Q: What does ML-r²SCAN give for tungsten dissolved at low concentration in hexagonal La (P63/mmc, No. 194)?
A: The solution energy relative to the elemental solute is 1.89 eV.

Q: What does ML-r²SCAN+rVV10 with HSE06 band edges give for the enargite-type Cu3PSe4(010)/tetragonal BaTe2(100) interface?
A: The barrier height for holes going from the film to the substrate is -0.56 eV.

Task: estimate the ML-HSE result for LaGe3N5 (C2/m).
Answer: ΔEf -0.42 eV per atom

Q: What does ML-r²SCAN+rVV10 give for orthorhombic ordered CrSeBr0.5Cl0.5 (Pmm2, No. 25)?
A: The effective mass of holes is 0.52 m0.

Q: What does ML-HSE give for La2Te4SeS (Amm2)?
A: The predicted Eg is 0.00 eV.

Q: What does ML-r²SCAN+rVV10 give for monoclinic Ba2BrN2 (C2/c, No. 15)?
A: The ΔEf is -1.33 eV per atom.

Task: estimate the ML-r²SCAN result for monoclinic Au5Pd5Y2 (C2/m, No. 12).
Answer: electrical resistivity at 300 K 11.4 micro-ohm cm

Q: What does ML-r²SCAN with hybrid band edges give for amorphous Ge1O0.86In0.1 on 4H-SiC (remark: a learned potential made the glass; this method failed a lab check)?
A: The electron injection barrier is -0.49 eV.

Q: What does ML-r²SCAN with HSE06 band edges give for interstitial P in ZnBe3Te4 (P-43m) (in the growth that favours it most) (remark: further charges may be stable)?
A: The energy of defect formation with the Fermi level at the gap centre is 3.24 eV.

Q: What does ML-r²SCAN give for the (10-1) surface of C4H6N4 (C2/c) (from the bulk band edges)?
A: The ionization energy is 5.79 eV.

Task: estimate the ML-r²SCAN with hybrid band edges result for amorphous Ga0.6Hg0.4O0.79N0.34 in contact with GaN (remark: a learned potential made the glass; this method failed a lab check).
Answer: electron injection barrier -0.46 eV

Q: What does ML-r²SCAN give for tetragonal GeLi2MgO4 (I-42m, No. 121)?
A: The high-frequency relative permittivity is 2.88.

Task: estimate the ML-r²SCAN result for Ti0.69Y0.31 metallic glass (remark: a learned potential made the glass).
Answer: mass per unit volume 4.49 g/cm^3

Task: estimate the ML-r²SCAN+rVV10 result for a film of In(101) on rutile-type MgF2(101) (remark: this method failed a lab check).
Answer: work of separation 0.32 J m⁻²

Task: estimate the ML-r²SCAN with hybrid band edges result for amorphous Lu0.6P0.4O1.16N0.5 in contact with InP (remark: a learned potential made the glass; this method failed a lab check).
Answer: electron injection barrier 3.16 eV

Task: estimate the ML-r²SCAN with HSE06 band edges result for GaN(0001) contacted by Tl (remark: this method failed a lab check).
Answer: n-SBH 0.51 eV